# Learned estimates of DFT results for real and hypothetical materials

| Formula | Functional | Remark | Schottky barrier to the conduction band [eV] |
|---|---|---|---|
| ZrGe/GaN(0001) | ML-r2SCAN with HSE06 band edges | this method failed a lab check | 0.9 |
| Y₃Si₅/4H-SiC(0001) | ML-r2SCAN with HSE06 band edges | this method failed a lab check | 1.1 |